Estimates, from a fitted model

# ML-estimated Debye θ [kelvin]; ML-estimated point of fusion [kelvin]; ML-estimated thermal conductivity [W m⁻¹ K⁻¹]
Fe3Er2Ge3O12 is 442, 1662, 2.7
nickel zirconium sulfide NiZrS3 is 320, 1526, 3.0
Y0.86Sc0.14MnSi is 410, 1715, 3.5
cubic Ag12P4S13 (I-43m, #217) is 156, 864, 0.36
ZnSiSb2 is 280, 944, 13
praseodymium ruthenium silicide PrRu4Si12 is 543, 1788, 6.1
CPrRh is 277, 1822, 8
TiNi2P2 is 477, 1540, 14